At the ML-DFT (r2SCAN) level, Sc3NiC (space group Imma) shows an unscreened Drude plasma energy of 2.26 eV.
According to ML-DFT (r2SCAN), NbNi2Ag (space group P4/mmm) has an elastic constant C13 of 141 GPa.